formula; space group; functional; remark; result
cubic Mg₃B₇O₁₃Br boracite; -; ML-HSE06 hybrid DFT; -; high-frequency dielectric constant 2.8
stack of two CaCl₂ monolayers; -; ML-r2SCAN+rVV10; this method failed a lab check; W_sep 0.19 J/m^2
monoclinic Ag₂CuMg₈; C2/m, monoclinic; ML-r2SCAN meta-GGA; -; predicted band gap 0.0 eV
orthorhombic SnCs₁₀GeAs₆; Pnma, orthorhombic; ML-r2SCAN+rVV10; -; conduction-band effective mass 1.1 m0